crystal  space group  theory  remark  estimated band gap [eV]
Ag3IrO3  P42/mnm  ML-hybrid DFT (HSE06)  -  0.2
K11Ba8Hf6Zr2Bi5O36  P-1  ML-hybrid DFT (HSE06)  -  2.0
trigonal InAl2SmB2S9  P31, no. 144  ML-hybrid DFT (HSE06)  4f levels left out  3.2
monoclinic Sn3InMgCs3  Pm, no. 6  ML-hybrid DFT (HSE06)  -  1.1
B2MoO6  P42/mnm  ML-G0W0 with spin-orbit coupling  -  2.7
tetragonal PbRbCsSi  I41/a, no. 88  ML-hybrid DFT (HSE06)  -  1.2
trigonal AuTl3I2  P-3m1, no. 164  ML-hybrid DFT (HSE06)  -  0.9
triclinic C14H15N3S  P-1, no. 2  ML-hybrid DFT (HSE06)  -  3.5
cubic Ra4LiSb3O12  Im-3m, no. 229  ML-hybrid DFT (HSE06)  -  3.3
trigonal K2FrAs  P-3m1, no. 164  ML-hybrid DFT (HSE06)  -  0.6
LiTi3Mn4C2N6  Ima2  ML-hybrid DFT (HSE06)  -  0.0
orthorhombic Ac3O4Br  Cmcm, no. 63  ML-hybrid DFT (HSE06)  -  4.4